Machine-learning estimates, not calculations

Cmc21 Al4CO4(010) on C2/m Ga2O3(100); ML-predicted r2SCAN+rVV10; interface separation energy 0.92 J m-2
titanium carbide (110) (rock salt structure)/nickel(111) interface; ML-predicted r2SCAN+rVV10 (remark: this method has passed no lab check, and failed one on pairs that react); work of interfacial separation per unit area 4.84 J m-2
platinum silicide (101)/hafnium dihydride (101); ML-predicted r2SCAN+rVV10; interface separation energy 2.68 J m-2
β-W(111)/fcc cobalt(100); ML-predicted r2SCAN+rVV10; interface separation energy 5.02 J m-2
Fd-3m LaPt2(110) on P4/nmm BaHI(001); ML-predicted r2SCAN+rVV10 (remark: this method failed a lab check: work of separation); interface separation energy 0.52 J m-2
I4/mcm Co2B(101) on P42/mnm MoO2(001); ML-predicted r2SCAN+rVV10; interface separation energy 2.18 J m-2
cobalt aluminide (110)/copper diselenide (101); ML-predicted r2SCAN+rVV10; interface separation energy 2.03 J m-2
Pm-3n W(100) on Fm-3m TaN(100); ML-predicted r2SCAN+rVV10; interface separation energy 4.01 J m-2
P42/mnm SnO2(101) on R-3 In6WO12(0001); ML-predicted r2SCAN+rVV10; interface separation energy 1.37 J m-2
indium tantalate (110)/Zr$_{3}$GeO$_{8}$(001); ML-predicted r2SCAN+rVV10; interface separation energy 1.39 J m-2
strontium oxide (110) (rock salt structure)/rhodium(001) interface; ML-predicted r2SCAN+rVV10 (remark: this method failed a lab check: a work of adhesion's change between two substrates); work of interfacial separation per unit area 1.72 J m-2
Pm-3n Nb3Te(111) on C2/c SrSiO3(10-1); ML-predicted r2SCAN+rVV10 (remark: this method failed a lab check: work of separation); interface separation energy 1.06 J m-2
hafnium disilicide (021)/thallium(10$\bar{1}$0); ML-predicted r2SCAN+rVV10; interface separation energy 1.11 J m-2
AuSn$_{4}$(001)/dititanium oxide (10$\bar{1}$0); ML-predicted r2SCAN+rVV10; interface separation energy 3.02 J m-2
niobium-tin(111)/hexagonal silicon nitride (0001); ML-predicted r2SCAN+rVV10 (remark: this method failed a lab check: work of separation); interface separation energy 3.66 J m-2
titanium carbide (100)/samarium(0001); ML-predicted r2SCAN+rVV10; interface separation energy 2.65 J m-2
SrMg(100)/SrP(10$\bar{1}$0); ML-predicted r2SCAN+rVV10 (remark: this method failed a lab check: work of separation); interface separation energy 1.27 J m-2
BaO-terminated barium zirconate (001) (cubic perovskite structure)/bismuth(0001) interface; ML-predicted r2SCAN+rVV10 (remark: this method failed a lab check: a work of adhesion's change between two substrates); work of interfacial separation per unit area 0.38 J m-2
rhodium(110)/yttrium dodecaboride (111); ML-predicted r2SCAN+rVV10; interface separation energy 5.38 J m-2
P6222 NbGe2(10-10) on Pnma NiSi(011); ML-predicted r2SCAN+rVV10; interface separation energy 3.27 J m-2
hexagonal lanthanum(0001)/yttrium diboride (10$\bar{1}$1); ML-predicted r2SCAN+rVV10; interface separation energy 2.19 J m-2
platinum ditelluride (0001)/β-MoTe$_{2}$(001); ML-predicted r2SCAN+rVV10; interface separation energy 0.34 J m-2
Nb$_{3}$Al$_{2}$C(100)/Ta$_{2}$Se$_{3}$(10$\bar{1}$); ML-predicted r2SCAN+rVV10; interface separation energy 1.44 J m-2
titanium hydride (101)/CaCd$_{2}$P$_{2}$(10$\bar{1}$1); ML-predicted r2SCAN+rVV10 (remark: this method failed a lab check: work of separation); interface separation energy 0.86 J m-2